Surrogate-model predictions

Crystal & Functional & Remark & Ideal work of separation [J m-2] \\
\hline
FePd(001) (P4/mmm) deposited on NiB(111) (Cmcm) & ML-r2SCAN+rVV10 & - & 4.8 \\
CaCl2(010) (Pnnm) deposited on AgCoO2(10-10) (P63/mmc) & ML-r2SCAN+rVV10 & - & 0.8 \\
Pb(100) (Fm-3m) deposited on NiAl(110) (Pm-3m) & ML-r2SCAN+rVV10 & - & 1.6 \\
BaAg2(112) (Imma) deposited on HoTl(110) (Pm-3m) & ML-r2SCAN+rVV10 & - & 1.6 \\
Hf3Si2(111) (P4/mbm) deposited on MoP2(010) (Cmc21) & ML-r2SCAN+rVV10 & - & 3.5 \\
NbP(001) (I41md) deposited on BaTiF6(01-12) (R-3m) & ML-r2SCAN+rVV10 & this method failed a lab check: work of separation & 1.1 \\
TaSi2(10-10) (P6422) deposited on CoSi2(110) (Fm-3m) & ML-r2SCAN+rVV10 & - & 3.5 \\
Al(001) on V2C(110) (ζ-Fe2N structure) & ML-r2SCAN+rVV10 & this method has passed no lab check, and failed one on pairs that react & 3.8 \\
NbPd3(112) (I4/mmm) deposited on Ni(111) (Fm-3m) & ML-r2SCAN+rVV10 & - & 4.2 \\
Fm-3m Co2MnGe(111) on Fm-3m Ir(111) & ML-r2SCAN+rVV10 & - & 4.9 \\
LaCuO3(01-12) (R-3c) deposited on Nb3Te(100) (Pm-3n) & ML-r2SCAN+rVV10 & - & 7.5 \\